These calculated values have been blurred a little, so none is exact.

We report the approximate HSE06 E$_{bind}$ (positive means attraction) for ($\mathrm{Ba_{Hf}}$-$\mathrm{C_{O}}$)$^{-2}$ from $\mathrm{Ba_{Hf}}^{-2}$ + $\mathrm{C_{O}}^{0}$ for the complex formed by barium on the hafnium site and carbon on the oxygen site in monoclinic hafnium oxide (remark: Ba_Hf–C_O(-2) has rearranged away from the named sites; the host may rearrange around Ba_Hf–C_O(-2)) as about 2.34 eV.
Approximate r2SCAN puts the E$_{bind}$ (positive means attraction) for ($\mathrm{La_{Zr}}$-$\mathrm{Ta_{Hf}}$)$^{-4}$ from $\mathrm{La_{Zr}}^{-1}$ + $\mathrm{Ta_{Hf}}^{-3}$ for the complex formed by lanthanum on the zirconium site and tantalum on the hafnium site in ordered Hf$_{0.5}$Zr$_{0.5}$O$_2$ (Pc, alloy with ordered site occupancy) (remark: some electrons of La_Zr–Ta_Hf(-4) may be the host's own; some electrons of Ta_Hf(-3) may be the host's own) at about 0.13 eV.
Our approximate r2SCAN estimate of the E$_{bind}$ (positive means attraction) for ($\mathrm{Mg_{B}}$-$\mathrm{N_{B}}$)$^{+1}$ from $\mathrm{Mg_{B}}^{0}$ + $\mathrm{N_{B}}^{+1}$ for the complex formed by magnesium on the boron site and antisite nitrogen on the boron sublattice in h-boron nitride (P6$_3$/mmc) is about 1.83 eV.
Checked the approximate HSE06 E$_{bind}$ (positive means attraction) for ($\mathrm{B_{Si}}$-$\mathrm{Sb_{Si}}$)$^{0}$ from $\mathrm{B_{Si}}^{-1}$ + $\mathrm{Sb_{Si}}^{+1}$ for the complex formed by a substitutional boron impurity and a substitutional antimony impurity in diamond cubic silicon (Fd$\bar{3}$m) and got 0.41 eV.
We report the approximate HSE06 E$_{bind}$ (positive means attraction) for ($\mathrm{Al_{Hf}}$-$\mathrm{Mg_{Hf}}$)$^{-3}$ from $\mathrm{Al_{Hf}}^{-1}$ + $\mathrm{Mg_{Hf}}^{-2}$ for the complex formed by aluminum on the hafnium site and magnesium on the hafnium site in ordered Hf$_{0.5}$Zr$_{0.5}$O$_2$ (Pc, alloy with ordered site occupancy) as about -0.11 eV.
For the complex formed by a substitutional boron impurity and a substitutional magnesium impurity in diamond (carbon), the approximate r2SCAN E$_{bind}$ (positive means attraction) for ($\mathrm{B_{C}}$-$\mathrm{Mg_{C}}$)$^{-1}$ from $\mathrm{B_{C}}^{-1}$ + $\mathrm{Mg_{C}}^{0}$ is 1.17 eV.
Note on Al on Zn's site next to In on Zn's site in zinc-blende ZnSe (F-43m): E$_{bind}$ (positive means attraction) for Fermi energy at the conduction band edge with approximate HSE06 is about 0.38 eV.
The approximate PBE0 prediction for the E$_{bind}$ (positive means attraction) for ($\mathrm{Al_{Zr}}$-$\mathrm{Hf_{Zr}}$)$^{0}$ from $\mathrm{Al_{Zr}}^{0}$ + $\mathrm{Hf_{Zr}}^{0}$ of the complex formed by aluminum on the zirconium site and hafnium on the zirconium site in monoclinic zirconia is 1.0 eV.
Q: What is the approximate PBE0 E$_{bind}$ (positive means attraction) for ($\mathrm{La_{Ca}}$-$\mathrm{Y_{Ca}}$)$^{+2}$ from $\mathrm{La_{Ca}}^{+1}$ + $\mathrm{Y_{Ca}}^{+1}$ for La on Ca's site next to Y on Ca's site in CaF2 (Fm-3m)? A: about -0.21 eV.
Property: E$_{bind}$ (positive means attraction) for Fermi energy at mid-gap; system: the complex formed by fluorine on the oxygen site and an oxygen vacancy in zircon (ZrSiO$_4$); approximate HSE06 value: about 0.12 eV.
Checked the approximate r2SCAN E$_{bind}$ (positive means attraction) for ($\mathrm{B_{Ga}}$-$\mathrm{B_{Ga}}$)$^{0}$ from $\mathrm{B_{Ga}}^{0}$ + $\mathrm{B_{Ga}}^{0}$ for the complex formed by boron on the gallium site and boron on the gallium site in ZB gallium arsenide and got -0.08 eV.
In the approximate HSE06 description of the complex formed by carbon on the arsenic site and zinc on the gallium site in CuAu-type In$_{0.5}$Ga$_{0.5}$As (alloy with ordered site occupancy), the E$_{bind}$ (positive means attraction) for ($\mathrm{C_{As}}$-$\mathrm{Zn_{Ga}}$)$^{-2}$ from $\mathrm{C_{As}}^{-1}$ + $\mathrm{Zn_{Ga}}^{-1}$ is -0.25 eV.
The value we adopt for the approximate HSE06 E$_{bind}$ (positive means attraction) for ($\mathrm{Mg_{Al}}$-$\mathrm{Si_{Al}}$)$^{+2}$ from $\mathrm{Mg_{Al}}^{+1}$ + $\mathrm{Si_{Al}}^{+1}$ of Mg on Al's site next to Si on Al's site in rhombohedral LaAlO3 (R-3c) is about 0.5 eV.
When the complex formed by aluminum on the hafnium site and lanthanum on the hafnium site in ordered Hf$_{0.5}$Zr$_{0.5}$O$_2$ (Pc, alloy with ordered site occupancy) is treated with approximate HSE06, the E$_{bind}$ (positive means attraction) for Fermi energy at the conduction band edge is 0.0 eV.
